{"compound": "tetragonal Sr₄Tl₂N", "space_group": "I4₁/amd, No. 141", "method": "ML-r²SCAN", "product of resistivity and mean free path [×10⁻¹⁶ Ω m²]": 41.7}
{"compound": "tetragonal TaNiRuPt", "space_group": "I-4m2, No. 119", "method": "ML-r²SCAN", "product of resistivity and mean free path [×10⁻¹⁶ Ω m²]": 12.4}
{"compound": "tetragonal Ca₂Ni₃InBi₄", "space_group": "P-4m2, No. 115", "method": "ML-r2SCAN+rVV10", "product of resistivity and mean free path [×10⁻¹⁶ Ω m²]": 25.0}
{"compound": "orthorhombic VWNiIr", "space_group": "Pmmm, No. 47", "method": "ML-r²SCAN", "product of resistivity and mean free path [×10⁻¹⁶ Ω m²]": 8.4}
{"compound": "monoclinic Cs₁₈Ga₃Pd₂Se₆S₁₀", "space_group": "C2/m, No. 12", "method": "ML-r²SCAN", "product of resistivity and mean free path [×10⁻¹⁶ Ω m²]": 375}
{"compound": "monoclinic La₄IrTi", "space_group": "P2₁/m, No. 11", "method": "ML-r²SCAN", "product of resistivity and mean free path [×10⁻¹⁶ Ω m²]": 24.1}
{"compound": "tetragonal LaCuSb₂", "space_group": "P4/nmm, No. 129", "method": "ML-r2SCAN+rVV10", "product of resistivity and mean free path [×10⁻¹⁶ Ω m²]": 21.6}
{"compound": "cubic Ba₂Nd₁₅Hf₆Ir₁₀Au", "space_group": "Fm-3m, No. 225", "method": "ML-r²SCAN", "product of resistivity and mean free path [×10⁻¹⁶ Ω m²]": 34.2}
{"compound": "Dy9Al16Ga8Pt9", "space_group": "Amm2", "method": "ML-r²SCAN", "product of resistivity and mean free path [×10⁻¹⁶ Ω m²]": 31.0}
{"compound": "monoclinic TaN₂Pd₈", "space_group": "C2/m, No. 12", "method": "ML-r²SCAN", "product of resistivity and mean free path [×10⁻¹⁶ Ω m²]": 19.1}
{"compound": "monoclinic Sb₅Sr₂O₁₂", "space_group": "C2/m, No. 12", "method": "ML-r²SCAN", "product of resistivity and mean free path [×10⁻¹⁶ Ω m²]": 79}
{"compound": "orthorhombic Sr₆Al₃Zn₁₀SnRu₂", "space_group": "Cmcm, No. 63", "method": "ML-r²SCAN", "product of resistivity and mean free path [×10⁻¹⁶ Ω m²]": 31.6}
{"compound": "orthorhombic Ti₆TaZn₅", "space_group": "Cmmm, No. 65", "method": "ML-r²SCAN", "product of resistivity and mean free path [×10⁻¹⁶ Ω m²]": 23.8}
{"compound": "orthorhombic MnAl₂Sn₃", "space_group": "Cmmm, No. 65", "method": "ML-r²SCAN", "product of resistivity and mean free path [×10⁻¹⁶ Ω m²]": 16.7}
{"compound": "rhombohedral Au₄Ir₃Pt", "space_group": "R-3m, No. 166", "method": "ML-r²SCAN", "product of resistivity and mean free path [×10⁻¹⁶ Ω m²]": 8.8}
{"compound": "trigonal Sr₃Zn₁₄P₄Ir₃", "space_group": "P31m, No. 157", "method": "ML-r²SCAN", "product of resistivity and mean free path [×10⁻¹⁶ Ω m²]": 47.3}